Surrogate-model predictions

P63/mcm Ta5N6(0001) on Pm-3m LaB6(111) by estimated r2SCAN+rVV10 => work of separation 2.2 J/m²
Cu3PSe4(010) [Pmn2_1] with a BaF2(111) [Fm-3m] overlayer by estimated r2SCAN+rVV10 => work of separation 0.3 J/m²